Surrogate-model predictions

| Crystal | Space group | System | Theory | Remark | Result |
|---|---|---|---|---|---|
| monoclinic HfO2 | P21/c | B on Hf's site next to interstitial vanadium (V, which isn't a vacancy) | ML-DFT-HSE06 | shallow levels aren't counted | trap level E_t − E_v (+/2+) 2.98 eV |
| 3C-SiC | - | Zn-for-Si substitution complexed with a Ni interstitial | ML-DFT-HSE06 | - | E_b for (Zn_{Si}–Ni_{i})[2-] formed from Zn_{Si}[2-] + Ni_{i}[0] (positive means attraction) 0.53 eV |